# A fitted model's guesses for possibly hypothetical materials

trigonal Ba2MgH6 in No. 164 by ML-r2SCAN shifted to the HSE06 gap => Abbe number 19
Bi2GaZrVO9 in Cm by ML-r2SCAN+rVV10 shifted to the HSE06 gap => Abbe number 22
triclinic CaGd4O7 in No. 2 by ML-r2SCAN shifted to the HSE06 gap => Abbe number 41
Cu2CdI3Br in R-3c by ML-r2SCAN shifted to the HSE06 gap + SOC => Abbe number 13
triclinic C5H9ZnVN2O3 in No. 2 by ML-r2SCAN+rVV10 shifted to the HSE06 gap => Abbe number 29
monoclinic MoP5O15 in No. 11 by ML-r2SCAN shifted to the HSE06 gap => Abbe number 15
tetragonal K2MgF2Cl2 in No. 139 by ML-r2SCAN+rVV10 shifted to the HSE06 gap => Abbe number 66
monoclinic Sr2BiGa11O20 in No. 8 by ML-r2SCAN shifted to the HSE06 gap + SOC => Abbe number 32
monoclinic Fe3Bi4Au2F24 in No. 14 by ML-r2SCAN shifted to the HSE06 gap => Abbe number 17
Na5ReN4 in Pmmn by ML-r2SCAN shifted to the HSE06 gap => Abbe number 12
orthorhombic CsRb3Sr2Be2H12 in No. 36 by ML-r2SCAN shifted to the HSE06 gap => Abbe number 24
monoclinic Ba2Co(GeO3)F5 in No. 8 by ML-r2SCAN+U shifted to the HSE06 gap => Abbe number 21
La2NI2F in Ibam by ML-r2SCAN+rVV10 shifted to the HSE06 gap => Abbe number 20
monoclinic PbAc2Br8 in No. 12 by ML-r2SCAN+rVV10 shifted to the HSE06 gap => Abbe number 21
Y2MgThO6 in R3 by ML-r2SCAN shifted to the HSE06 gap => Abbe number 44
monoclinic CdBe2Te3 in No. 9 by ML-r2SCAN+rVV10 shifted to the HSE06 gap => Abbe number 11